Machine-learning estimates for known or invented materials (not simulated directly):

Task: estimate the ML-r2SCAN result for InAs(100) covered by W.
Answer: interfacial energy 1.75 J/m2

Task: estimate the ML-r2SCAN result for AlN(10-10) covered by Co.
Answer: interfacial energy 3.41 J/m2

Q: What does ML-r2SCAN give for H-terminated diamond(110) covered by ZrIr3?
A: The interfacial energy is 1.36 J/m2.

Q: What does ML-r2SCAN give for LaGa2 on β-Ga2O3(001)?
A: The interfacial energy is -0.48 J/m2.

Task: estimate the ML-r2SCAN result for Y2In on Ge(110).
Answer: interfacial energy -1.39 J/m2

Q: What does ML-r2SCAN give for SiGe(110) covered by TiCu2Al?
A: The interfacial energy is 0.93 J/m2.

Q: What does ML-r2SCAN give for CdTe(001) covered by NiGa?
A: The interfacial energy is 0.94 J/m2.

Q: What does ML-r2SCAN give for Ge(100) covered by Zr2Ni?
A: The interfacial energy is -0.58 J/m2.

Q: What does ML-r2SCAN give for β-Ga2O3(-201) covered by NbO?
A: The interfacial energy is -2.58 J/m2.

Q: What does ML-r2SCAN give for ZnS(001) covered by Pd3B?
A: The interfacial energy is 1.03 J/m2.

Q: What does ML-r2SCAN give for AlGaN2(10-10) covered by Er?
A: The interfacial energy is -2.57 J/m2.

Task: estimate the ML-r2SCAN result for InAlAs2(110) covered by NiGe.
Answer: interfacial energy 1.04 J/m2

Task: estimate the ML-r2SCAN result for InGaP2(110) covered by ScNi.
Answer: interfacial energy -1.11 J/m2

Task: estimate the ML-r2SCAN result for Sr on Ga2AsSb(001).
Answer: interfacial energy -2.80 J/m2

Q: What does ML-r2SCAN give for GaP(100) covered by ScGa3?
A: The interfacial energy is 0.44 J/m2.

Task: estimate the ML-r2SCAN result for Ni2Si on GaP(110).
Answer: interfacial energy 1.35 J/m2

Q: What does ML-r2SCAN give for Sc3In on CdTe(110)?
A: The interfacial energy is -0.66 J/m2.

Task: estimate the ML-r2SCAN result for WGe2 on CdZnTe2(001).
Answer: interfacial energy 1.37 J/m2

Task: estimate the ML-r2SCAN result for ZrNi2Si2 on Ga2AsP(110).
Answer: interfacial energy 1.09 J/m2

Q: What does ML-r2SCAN give for AlGaN2(0001) covered by ScNiGa2?
A: The interfacial energy is 0.47 J/m2.

Q: What does ML-r2SCAN give for EuSi2 on AlGaN2(000-1)?
A: The interfacial energy is 0.76 J/m2.

Task: estimate the ML-r2SCAN result for Bi on GaAs(110).
Answer: interfacial energy 0.64 J/m2

Q: What does ML-r2SCAN give for CdSe(000-1) covered by TiSi?
A: The interfacial energy is 0.23 J/m2.

Q: What does ML-r2SCAN give for BeTe(001) covered by Ru2Si?
A: The interfacial energy is 1.36 J/m2.